amorphous Ti62Y24Si14 oxynitride with 17% N was studied in ML-r2SCAN+rVV10 (remark: a learned potential made the glass), where its density equals 4.2 g/cm³.
Within ML-r2SCAN+rVV10 with HSE06 band edges, TaN(10-10) (P-62m) on Bi2O2Te(103) (I4/mmm) (remark: this method failed a lab check) is found to have a Schottky barrier height for electrons of -0.5 eV.
Within an ML model of a dielectric-dependent hybrid+SOC, the BaTiO3/LaAl0.5Y0.5O3 heterojunction on a (001) PbHf0.25Ti0.75O3 substrate (remark: this method failed a lab check) is found to have a valence band offset (BaTiO3 relative to LaAl0.5Y0.5O3) of 0.4 eV.
Ni and Sb on each other's sites in Ni6SiSb [P4/mmm] (charge: 0) was studied in ML-r2SCAN, where its formation energy of a close antisite pair equals 1.5 eV.
Within an ML model of the study of a defect (r2SCAN+rVV10, against HSE06's band edges), the H_i defect in CaLiSb [Pnma] (remark: further charges may be stable) is found to have an energy of formation of the defect with the Fermi energy at the gap centre, in the growth limit that favours it of 1.1 eV.
AuCaSn(101) surface [Pnma] was studied in ML-r2SCAN+rVV10, where its work function φ equals 3.2 eV.
Within ML-r2SCAN, crystalline SbYC2 on an a-Al2O3 substrate (remark: a learned potential made the glass; this method failed a lab check) is found to have an eWF of 3.8 eV.
Within ML-r2SCAN, Zr10Fe3Ni3AgRh [R3m] is found to have a plasma frequency ωp of 2.1 eV.
Within ML-r2SCAN, BiCaIO2(101) surface [I4mm] (from the bulk band edges) is found to have an ionization potential (IP) of 5.3 eV.
Na2CoBr4 [P21/m] was studied in ML-r2SCAN+U+rVV10, where its electron band mass equals 31 m_0.
Within ML-r2SCAN+rVV10, non-crystalline 63.9SiO2–29.3Al2O3–6.8B2O3 (mol%) (remark: a learned potential made the glass) is found to have an E of 81 GPa.
spiroffite (Mn2O8Te3) was studied in ML-r2SCAN+U, where its electron band mass equals 1.8 m_0.
the ZrGe2/H-terminated diamond(001) interface was studied in ML-r2SCAN, where its interface energy per unit area equals 1.4 J/m2.
Within ML-r2SCAN+U, BaCo2GeO6 [Cmcm] is found to have a predicted energy gap of 3.2 eV.
Within ML-r2SCAN, a neutral Ca vacancy in CaAg [Pm-3m] (Ca-rich) is found to have a formation energy of 1.7 eV.
The Al_N defect in Al2BeN4Sn [Cm] was studied in an ML model of the study of a defect (r2SCAN, against HSE06's band edges) (remark: further charges may be stable), where its energy of formation of the defect with the Fermi energy at the gap centre, in the growth limit that favours it equals 6.7 eV.